The following values are all machine-learning estimates of the named functional's results, rather than calculations or measurements. Some random noise has been added.

At the surrogate HSE06 level, the defect-pair binding energy (all species neutral, positive for attraction) for the nearest-neighbour configuration of Fe at an interstitial site and Zn at an interstitial site in silicon is 1.0 eV.
Property: interstitial binding energy (relative to the existing neutral cluster and a distant neutral interstitial, positive if bound); system: a single P3V defect in Ge after capturing an interstitial Pt atom; surrogate HSE06 value: 4.24 eV.
Next is CuAu(101) bonded to TiSi2(010) (C49 structure) with 5.6 atoms/nm² of O in between (remark: this method has passed no lab check, and failed one on pairs that react), where surrogate r2SCAN+rVV10 puts the work of separation (relaxed, with the impurity staying on whichever surface gives the lower energy) at about 1.7 J/m².
Estimated sequential binding energy (energy with which the preformed neutral cluster holds one further neutral interstitial) for the Au_i defect attached to a cluster of four S substituted next to a vacancy in Si (Fd-3m) (surrogate HSE06): 1.50 eV.
The surrogate HSE06 result for the defect-defect binding energy of Nb on the Si sublattice paired with Ni occupying one Si site at nearest-neighbour distance in Si (Fd-3m) (remark: all defects neutral) is 2.1 eV.
The relaxed interfacial work of separation for the Pd(111)/ZnWO4(010) (wolframite structure) junction incorporating 8.8 atoms of B per square nanometre (remark: this method failed a lab check: a work of adhesion's change between two substrates), according to surrogate r2SCAN+rVV10, is 1.22 J/m2.
Modelling N substituting for O in the first coordination shell of Li on the Al sublattice in rhombohedral LaAlO3 with surrogate HSE06, one finds that the neutral-pair binding energy (positive when the pair is more stable than its separate neutral parts) is about 0.2 eV.
System: a monovacancy with three Sb substituted in its first shell in silicon after capturing the Zr_i defect; functional: surrogate HSE06; sequential binding energy (energy with which the preformed neutral cluster holds one further neutral interstitial): about 1.93 eV.
At the surrogate r2SCAN+rVV10 level, the impurity-modified work of separation for Ni(111) in contact with Ta-ended ε-TaN-type TaN(0001) across an interface containing 2.9 atoms/nm² of Mg (remark: this method has passed no lab check, and failed one on pairs that react) is 4.4 J/m2.
